Surrogate-model predictions

Crystal & Symmetry & System & Theory & Result \\
\hline
monoclinic HfO2 & - & Nb_Hf-Hf_i pair & surrogate HSE06 & binding energy for E_F pinned at mid-gap -0.5 eV \\
3C-SiC & - & single Cu interstitial immediately neighbouring a single Pd atom replacing Si & estimated HSE06 & binding energy, neutral complex from neutral partners 2.42 eV \\
Al2O3 & R-3c & K hopping via vacancies, corundum, on Al's site, paired with a vacancy of Al, charge -5 & ML-predicted HSE06 & diffusion barrier 2.58 eV \\
wurtzite GaN & P63mc & first-neighbour pair formed by Sr on the Ga sublattice and S occupying one N site & ML-predicted HSE06 & binding energy (Fermi level at the conduction band's bottom) 0.39 eV \\